According to ML-r²SCAN, AlPd14Zn (P4/mmm) has a plasma frequency of 4.73 eV.

At the ML-r²SCAN level, In2NiY2 (Immm) shows a plasma frequency of 3.54 eV.